ML-DFT-r2SCAN gives MnRe6WN2 (manganese rhenium tungsten nitride) [P-62m] a shear modulus of 193 GPa.
ML-r2SCAN with hybrid band edges gives the interface between amorphous Ga0.8Ti0.2O1.6 and GaN (remark: a learned potential made the glass; this method failed a lab check) a conduction band offset (Ga0.8Ti0.2O1.6 relative to GaN) of 0.94 eV.
ML-r2SCANh gives CuBiO4 [C2/c] a predicted bandgap energy of 1.47 eV.
ML-r2SCAN+rVV10 predicts that a-Se-Ge-Te (24 at.% Ge and 15 at.% Te, balance Se) (remark: a learned potential made the glass) has a gravimetric density of 4.40 g/cc.
ML-r2SCAN+rVV10 predicts that the Mg-Zr-Os compound MgZr3Os2 [P4/mmm] has an ωp of 2.70 eV.
ML-r2SCAN+rVV10 with HSE06 band edges predicts that the N_S defect in MgHgCd2S4 (magnesium mercury cadmium sulfide) [I-42m] (Δμ at the growth limit of lowest defect ΔHf) (remark: further charges may be stable) has an energy of defect formation with the Fermi level at the gap centre of 3.92 eV.
ML-r2SCAN+rVV10 with HSE06 band edges gives Ir(001) on In2O3(110) (bixbyite structure) an electron barrier height of -0.03 eV.
ML-DFT-r2SCAN predicts that BaCu2SnS4 (barium copper tin sulfide) [P3121] has a lattice contribution to the thermal conductivity at 300 K (directional average, single isotope per element, r2SCAN + BTE) of 1.86 W m⁻¹ K⁻¹.
ML-DFT-r2SCAN predicts that As and Pt on each other's sites in HfPtAs [P-62m] (charge: 0) has a close anti-site pair energy of 1.42 eV.
ML-r2SCAN with HSE06 band edges predicts that the F_O defect in spodumene (LiAlSi2O6) (Δμ at the growth limit of lowest defect ΔHf) (remark: further charges may be stable) has an energy of defect formation with the Fermi level at the gap centre of 0.42 eV.
ML-r2SCAN+rVV10 predicts that the neutral V_Se defect in AgCd2InSe4 (silver cadmium indium selenide) [I-42m] (Se-rich limit) has a formation energy E_f of 2.49 eV.
ML-r2SCAN with HSE06 band edges predicts that the La_Sr defect in SrCuScSe3 (strontium copper scandium selenide) [P21/m] (remark: further charges may be stable) has a (−/0) thermodynamic transition level above the valence band edge of 1.52 eV.